Rough figures, taken from calculations and perturbed at random

silicon, Zn_Si substitutional defect immediately neighbouring B occupying one Si site
functional: approximate HSE06
transition level below conduction band (-1/-2): 0.53 eV

monoclinic HfO2, complex of carbon on the oxygen site and a nitrogen atom occupying an oxygen site
functional: approximate HSE06
remark: a level of C_O–N_O may be missing
energy of the +2/+1 transition above the valence band top: 3.74 eV

beta-Ga2O3, Cl_O-N_O complex
functional: approximate HSE06
remark: Cl_O–N_O(+4) may not be converged
+4/+2 level, VBM-referenced: 0.31 eV

4H-SiC (space group P63mc), S at a site normally held by C adjacent to the C vacancy
functional: approximate HSE06
binding energy (positive if they attract) (S_C(+1) + v_C(-1) → S_C–v_C(0)): 3.07 eV

monoclinic ZrO2, H_i defect directly beside a vacant O site
functional: approximate HSE06
remark: the atom fills the vacancy
E_C − ε(0/-1): 0.29 eV

Hf0.5Zr0.5O2 in hafnia's polar orthorhombic form, with Hf and Zr in alternate (001) planes, F on O's site next to Sr on Hf's site
functional: approximate HSE06
remark: the host may rearrange around F_O–Sr_Hf(+2); the host may rearrange around Sr_Hf(+1)
pair binding energy at total charge +2: 0.18 eV

wurtzite GaN, Mn on Ga's site next to O on N's site
functional: approximate HSE06
binding energy for Mn_Ga(-1) + O_N(+1) → Mn_Ga–O_N(0): 0.08 eV

α-Al2O3, Hf_Al-Zr_Al pair
functional: approximate HSE06
location of ε(+2/+1) above the valence band edge: 5.44 eV